Task: estimate the ML-DFT-r2SCAN result for triclinic SmNiAgGeO5 (P-1).
Answer: vibrational free energy at 200 K 45 meV per atom

Task: estimate the ML-DFT-r2SCAN result for Ba3Si3AgAu2 (P-62m).
Answer: reflectance at 633 nm 44 %

Q: What does ML-DFT-r2SCAN give for orthorhombic dysprosium orthoaluminate?
A: The stabilisation energy of the electron polaron is 273 meV.

Q: What does ML-DFT-r2SCAN give for Cu5AgTe5Se (R3)?
A: The imaginary permittivity ε″ at 633 nm is 4.